Sr$_{3}$B$_{2}$N$_{4}$ (Immm) by ML-r2SCAN + spin-orbit coupling -> conduction spin splitting coefficient α 0.0000 eV Å
AlVO3 (P-31m) by ML-r2SCAN + spin-orbit coupling -> conduction spin splitting coefficient α 0.0000 eV Å
MgTa$_{2}$Co$_{3}$Sb$_{3}$ (Cc) by ML-r2SCAN + spin-orbit coupling -> conduction spin splitting coefficient α 0.1019 eV Å
Li4Sr3Ge2N6 (C2/m) by ML-r2SCAN + spin-orbit coupling -> conduction spin splitting coefficient α 0.0000 eV Å
ZnHg$_{2}$S$_{3}$ (P$\bar{3}$m1) by ML-r2SCAN + spin-orbit coupling -> conduction spin splitting coefficient α 0.0000 eV Å
Pr2InAlO6 (P21/c) by ML-r2SCAN + spin-orbit coupling -> conduction spin splitting coefficient α 0.0000 eV Å
AgInF4 (Cmmm) by ML-r2SCAN + spin-orbit coupling -> conduction spin splitting coefficient α 0.0000 eV Å
SbPSe4 (C2/m) by ML-r2SCAN + spin-orbit coupling -> conduction spin splitting coefficient α 0.0000 eV Å